Machine-learning estimates, not calculations

1. Co(10-10) (P63/mmc)/CaSe(100) (Fm-3m): surrogate r2SCAN+rVV10 (remark: this method failed a lab check: work of separation) work of separation 1.59 J/m2
2. C40-structured NbSi2(0001)/Na(110) interface: surrogate r2SCAN+rVV10 (remark: this method has passed no lab check, and failed one on pairs that react) work of separation 1.2 J/m2
3. Nb3Au(110) (Pm-3n)/SrO2(001) (I4/mmm): surrogate r2SCAN+rVV10 (remark: this method failed a lab check: work of separation) work of separation 6.7 J/m2
4. P4/mmm NbRu(111) on I41/amd NbBO4(110): surrogate r2SCAN+rVV10 (remark: this method failed a lab check: work of separation) work of separation 2.4 J/m2
5. Pt3Ge(101) (I4/mcm)/SrHCl(001) (P4/nmm): surrogate r2SCAN+rVV10 (remark: this method failed a lab check: work of separation) work of separation 0.47 J/m2
6. Ta5B6(010) (Cmmm)/WP2(010) (Cmc21): surrogate r2SCAN+rVV10 work of separation 3.02 J/m2
7. RuAl(100) (Pm-3m)/Ti(10-10) (P63/mmc): surrogate r2SCAN+rVV10 work of separation 7.27 J/m2
8. fluorite-structured SrF2(110)/Nb(110) interface: surrogate r2SCAN+rVV10 (remark: this method failed a lab check: a work of adhesion's change between two substrates) work of separation 0.67 J/m2
9. SmRh(110) (Pm-3m)/TiSi2(111) (Fddd): surrogate r2SCAN+rVV10 work of separation 2.85 J/m2
10. Ni2Si(001) (Pnma)/Te(10-10) (P3121): surrogate r2SCAN+rVV10 (remark: this method failed a lab check: work of separation) work of separation 1.83 J/m2
11. Pd7Se4(110) (P21212)/ZnCN2(110) (I-42d): surrogate r2SCAN+rVV10 (remark: this method failed a lab check: work of separation) work of separation 0.73 J/m2
12. Dy(10-10) (P63/mmc)/HoHg(100) (Pm-3m): surrogate r2SCAN+rVV10 work of separation 2.41 J/m2
13. antifluorite-structured Li2O(110)/Zr(0001) interface: surrogate r2SCAN+rVV10 (remark: this method failed a lab check: a work of adhesion's change between two substrates) work of separation 1.74 J/m2
14. Tb(10-10) (P63/mmc)/W(110) (Im-3m): surrogate r2SCAN+rVV10 work of separation 3.59 J/m2
15. CoSi(110) (P213)/MgTe2O5(001) (Pbcn): surrogate r2SCAN+rVV10 (remark: this method failed a lab check: work of separation) work of separation 0.95 J/m2
16. SiC(10−10) (4H type)/Cu(111) interface: surrogate r2SCAN+rVV10 (remark: this method failed its lab check) work of separation 2.86 J/m2